Surrogate-model predictions for real and hypothetical materials (not first-principles results)

ML-r2SCAN+rVV10 run on La₆Zr₆TiZn₃O₂₆ [P1, triclinic] finished: predicted band gap = 3.6 eV
ML-r2SCAN run on AlVGaAsO₈ [P1̄, triclinic] finished: predicted band gap = 2.9 eV
ML-r2SCAN run on Ru₇PtO₃₀ [Pmmn, orthorhombic] finished: predicted band gap = 1.0 eV
ML-r2SCAN+rVV10 run on CuNbCO₅ [P1̄, triclinic] finished: predicted band gap = 1.0 eV